Read every value below as a machine-learned estimate of what the stated method would give, not as a calculation or measurement. Some random noise has been added.

As for the nearest-neighbour pair of Ni occupying one Ge site and substitutional Cr on the Ge site in SiGe, ordered as zinc blende (the real alloy is random), the neutral complex binding energy with surrogate HSE06 comes out at 0.2 eV.
This section concerns a single Ag interstitial sitting between the CaGe film and the Ge(110) surface (remark: an idealized interface), whose segregation energy (final minus initial energy as the dopant leaves the semiconductor interior for the best interface site) in surrogate r2SCAN is -0.71 eV.
The surrogate r2SCAN prediction for the interfacial dopant segregation energy of Ga substituting for Si placed at the amorphous Ta0.8Zr0.2O2.4-on-SiGe3(001) interface (remark: an idealized interface; a learned potential made the glass) is 0.17 eV.
Next is an interface holding 4.2 atoms/nm² of H between Ru(0001) and TaN(001) (rock salt structure) (remark: this method has passed no lab check, and failed one on pairs that react), where surrogate r2SCAN+rVV10 puts the separation energy per unit area (after relaxation, impurity kept on the side that minimizes the energy) at 3.4 J/m².
Based on surrogate HSE06, the total binding energy (fully separated minus clustered, neutral charge states throughout) for a single BiSeV defect in Ge is estimated at 4.0 eV.
Checked the surrogate r2SCAN+rVV10 relaxed adhesion energy (work per area to split the interface, minimized over which surface keeps the impurity) for Re(0001) on Pb-ended tetragonal perovskite-type PbTiO3(100) with Cr at 11.5 atoms per nm² where the two meet (remark: this method failed a lab check: a work of adhesion's change between two substrates) and got 2.5 J/m2.
Turning to the nearest-neighbour configuration of O at an interstitial site and a single Au atom replacing Si in 4H-SiC (remark: all defects neutral), the surrogate HSE06 defect-defect binding energy amounts to 1.4 eV.
When the nearest-neighbour pair of the Ag_i defect and an extra Cu atom between lattice sites in bulk hexagonal BN is treated with surrogate HSE06, the binding energy (neutral pair relative to its separate neutral parts, positive if bound) is 1.2 eV.
The table lists the surrogate r2SCAN+rVV10 relaxed adhesion energy (work per area to split the interface, minimized over which surface keeps the impurity) for the Ru(0001)-on-B-ended VB2(0001) (aluminium diboride structure) interface carrying C at an areal density of 5.6 nm^-2 (remark: this method has passed no lab check, and failed one on pairs that react) as 3.5 J/m2.
In the case of the Ni(111)/TaN(001) (rock salt structure) interface after the addition of 1.1e15 atoms/cm² of F (remark: this method has passed no lab check, and failed one on pairs that react), the work of separation (relaxed separated slabs minus the joined interface, per unit area, with the impurity on its preferred side) from surrogate r2SCAN+rVV10 is 0.5 J/m².
